Machine-learning estimates.

[ML-r2SCAN+rVV10] a-Si0.73Al0.27O1.475N0.26 (remark: a learned potential made the glass): density = 2.53 g/cm³
[an ML model of a dielectric-dependent hybrid with spin–orbit coupling] β-Al1.5In0.5O3/β-Al0.5Ga1.5O3 on β-Al0.25Ga1.75O3(001) (remark: this method failed a lab check): hole barrier from the first layer into the second = -0.25 eV
[an ML model of a dielectric-dependent hybrid with spin–orbit coupling] BiGaO3/AgSbO3 on LaAl0.75Sc0.25O3(001) (remark: this method failed a lab check): hole barrier from the first layer into the second = 0.24 eV
[ML-HSE06] Mg2NbO(PO4)2F (space group P21): electronic permittivity = 2.74
[ML-DD-RSH-CAM] lithium zinc gallium arsenide LiZnGaAs2 (space group P-4m2), arsenic monovacancy (V_{As}) (remark: further charges may be stable): transition level above valence band (+1/0) = 0.77 eV
[ML-HSE06 with spin–orbit coupling] junction between ZnxCd1−xSe (x = 0.0625) and Hg0.625Mg0.375Se0.5Te0.5 grown on Zn0.75Mg0.25Te(110) (remark: this method failed a lab check): electron barrier from the first layer into the second = -0.04 eV
[ML-r2SCAN+rVV10] Au(001) coating on NiGe(011) (remark: this method failed a lab check): work of separation = 2.20 J/m²
[ML-r2SCAN] GaHf–HfSiO4 interface (remark: a learned potential made the glass; this method failed a lab check): effective work function = 4.05 eV